A fitted model's guesses for known or invented materials

compound, space group, system, theory, remark, formation energy with Fermi level at valence band top (charge +2) [eV]
BaSr2As2, "P-3m1, No. 164", "Co_{Sr} defect, in the growth limit that most favours this defect", ML-r2SCAN+rVV10 with HSE06 band edges, further charges may be stable, 1.76
CaO, "Pbcm, No. 57", "N_{O} defect, in the growth limit that most favours this defect", ML-r2SCAN+rVV10 with HSE06 band edges, further charges may be stable, -0.60
Ca4Nb2O9, "P21/c, No. 14", "Hf_{Nb} defect, in the growth limit that most favours this defect", ML-r2SCAN with HSE06 band edges, further charges may be stable, -0.74
WSe2, P212121, "W vacancy, in the growth that favours it most", ML-r2SCAN with HSE06 band edges, further charges may be stable, 3.35
GdPS, Pnma, "S vacancy, in the growth that favours it most", ML-r2SCAN with HSE06 band edges, further charges may be stable, 0.44
Sc3Be2Al2Ga3O14, "P63, No. 173", "Pr_{Sc} defect, in the growth limit that most favours this defect", ML-r2SCAN with HSE06 band edges, further charges may be stable, 0.46
Sr2TiOH6, "Cc, No. 9", "S_{H} defect, in the growth limit that most favours this defect", ML-r2SCAN with HSE06 band edges, further charges may be stable, -0.44
BiSc2GaS6, "P21/m, No. 11", "Ga_{Sc} defect, in the growth limit that most favours this defect", ML-r2SCAN+rVV10 with HSE06 band edges, further charges may be stable, 0.57